Surrogate-model predictions

We ran surrogate r²SCAN on $\mathrm{Cr_{i}}$ migration in germanium (Fd$\bar{3}$m) (diamond-cubic, doubly positive) and found that its migration barrier is 0.52 eV.
We ran ML-predicted r²SCAN on diffusion of F-site I via F vacancies in yttrium(III) fluoride (Pnma) (orthorhombic, singly positive) and found that its migration barrier is 1.57 eV.